Machine-learning estimates, not calculations

Formula	Functional	Ideal work of separation [J/m²]
Pnma TiSi(210) on Fm-3m ZrC(100)	surrogate r2SCAN+rVV10	2.06
film of Ir3Si(001) (I4/mcm) on NdPt2(110) (Fd-3m)	surrogate r2SCAN+rVV10	4.05